Task: estimate the ML-r2SCAN result for Zn2Ge3O8 (C2/m).
Answer: lattice contribution to the thermal conductivity at 300 K (directional average, single isotope per element, r2SCAN + BTE) 14.2 W/m·K